Estimated by a model fitted to DFT

When Br(i) in the -1 charge state in ZnSe (zinc-blende) is calculated with ML-estimated r2SCAN, the migration energy is 0.76 eV.
We ran ML-predicted r2SCAN on Bi_int [-1] in WS2 (bulk 2H) and found that its activation energy for migration is 1.31 eV.
We ran surrogate r2SCAN on vacancy-assisted Sr on Si sites (with V_Si) with charge 0 in SiC (4H) and found that its activation energy for migration is 4.95 eV.
We ran estimated r2SCAN on vacancy-mediated As_O (V_O partner) with charge +1 in α-quartz SiO2 and found that its migration barrier is 3.93 eV.
When the Br interstitial [-1] in orthorhombic YF3 is calculated with surrogate r2SCAN, the migration barrier is 0.77 eV.
When C on the Hf site paired with a Hf vacancy carrying total charge -4 in HfO2 (Pca21) (polar orthorhombic) is calculated with ML-HSE06, the activation energy for migration is 2.94 eV.
We ran surrogate r2SCAN on migration of interstitial In in CaF2 (Fm-3m) (fluorite-type, charge +3) and found that its migration enthalpy is 2.33 eV.
When vacancy-mediated carbon diffusion in GeO2 (P42/mnm) (rutile, on O's site, paired with a vacancy of O, charge +2) is calculated with ML-estimated HSE06, the migration energy is 2.66 eV.
We ran ML-r2SCAN on Sr on the Al site paired with a Al vacancy carrying total charge -4 in Al2O3 (C2/m) (θ-phase) and found that its energy barrier for diffusion (excluding formation) is 2.98 eV.
When Re_int in the +1 charge state in AlAs (zinc-blende) is calculated with surrogate r2SCAN, the activation energy for migration is 1.17 eV.
When Sb migration by the interstitial mechanism in AlN (P63mc) (wurtzite, charge +1) is calculated with ML-estimated r2SCAN, the energy barrier for diffusion (excluding formation) is 1.55 eV.
When Re_Si–V_Si pair carrying total charge +1 in Si (diamond-cubic) is calculated with surrogate r2SCAN, the hopping barrier for long-range diffusion is 2.18 eV.
We ran ML-estimated r2SCAN on the 0 state of interstitial Pd in CdTe (zinc-blende) and found that its migration enthalpy is 0.44 eV.
We ran estimated HSE06 on interstitial Pt in charge state +1 in Sc2O3 (Ia-3) (bixbyite) and found that its migration barrier is 1.38 eV.
When Ni_int^+2 in MoS2 (P63/mmc) (bulk 2H) is calculated with estimated HSE06, the kinetic barrier to long-range diffusion is 0.93 eV.
We ran ML-estimated r2SCAN on diffusing Ga interstitials [+1] in garnet Y3Al5O12 and found that its energy barrier for diffusion (excluding formation) is 0.66 eV.